Estimates from a network trained on simulations for real and hypothetical materials (not first-principles results)

crystal & symmetry & functional & Debye velocity [km s⁻¹] \\
\hline
tetragonal Zr$_{3}$Ta$_{2}$Hf & P4/mmm, no. 123 & ML-DFT-r2SCAN & 2.1 \\
tetragonal Ag$_{2}$Pd$_{2}$Ni & I4/mmm, no. 139 & ML-DFT-r2SCAN & 2.3 \\
monoclinic TiCu$_{2}$O$_{4}$ & P2, no. 3 & ML-DFT-r2SCAN & 3.8 \\
Ca6Te4Pt15Rh12 & P-62m & ML-DFT-r2SCAN & 2.4 \\
Sr4MgZnF12 & I4/mmm & ML-DFT-r2SCAN & 3.1 \\
tetragonal Ca$_{3}$Nb$_{2}$Si$_{6}$Pd$_{6}$ & I4/mmm, no. 139 & ML-DFT-r2SCAN & 3.2 \\
orthorhombic HfCuSr$_{2}$O$_{5}$ & Cmc2$_{1}$, no. 36 & ML-DFT-r2SCAN & 3.2 \\
tetragonal Al$_{3}$Nb$_{5}$ & P4/mmm, no. 123 & ML-DFT-r2SCAN & 3.4 \\
triclinic Ru$_{2}$SnTi$_{2}$Hf & P-1, no. 2 & ML-DFT-r2SCAN & 3.1 \\
ScCuZnIn & F-43m & ML-DFT-r2SCAN & 2.8 \\
tetragonal Ni$_{5}$Pt$_{4}$ & I4/mmm, no. 139 & ML-DFT-r2SCAN & 2.7 \\
monoclinic Au$_{5}$PdSn$_{3}$Ni$_{3}$Zn & Pc, no. 7 & ML-DFT-r2SCAN & 1.7 \\
tetragonal Ca$_{3}$Cs$_{4}$F$_{10}$ & I4/mmm, no. 139 & ML-DFT-r2SCAN & 2.5 \\
NbAu3Se3S & C2 & ML-DFT-r2SCAN & 1.5 \\
orthorhombic Pd$_{3}$CoZn$_{6}$Al$_{12}$Mn$_{2}$ & Pnma, no. 62 & ML-DFT-r2SCAN & 3.7 \\
orthorhombic Ga$_{3}$PdV$_{4}$ & Pmm2, no. 25 & ML-DFT-r2SCAN & 3.3 \\